Learned estimates of DFT results for known or invented materials

ML-r²SCAN run on Mg16RhSn15O48 (space group R3) finished: electron effective mass m* = 7.4 m_e
ML-r²SCAN run on IrSi7O16 (space group C2) finished: electron effective mass m* = 25.8 m_e
ML-r²SCAN+U run on BaMoO4 (space group Ia-3d) finished: electron effective mass m* = 1.86 m_e
ML-r²SCAN run on NaCaNbO4 (space group Imma) finished: electron effective mass m* = 1.65 m_e
ML-r²SCAN+rVV10 run on Ba2H10C14N4O5 (space group C2/c) finished: electron effective mass m* = 6.2 m_e
ML-r²SCAN run on Ba2TaS3F2 (space group Pnma) finished: electron effective mass m* = 4.5 m_e
ML-r²SCAN+rVV10 run on Rb2RuCl4F2 (space group C2/m) finished: electron effective mass m* = 33 m_e
ML-r²SCAN+rVV10 run on LiBaAs (space group P-6m2) finished: electron effective mass m* = 0.36 m_e
ML-r²SCAN+rVV10 run on LiH4IO6·H2O (space group P-1) finished: electron effective mass m* = 0.79 m_e
ML-r²SCAN run on RuZn2H6 (space group Fm-3m) finished: electron effective mass m* = 0.48 m_e
ML-r²SCAN+rVV10 run on Sr6Si21PN31 (space group P-1) finished: electron effective mass m* = 0.88 m_e
ML-r²SCAN run on LuF3 (space group Pnma) finished: electron effective mass m* = 0.87 m_e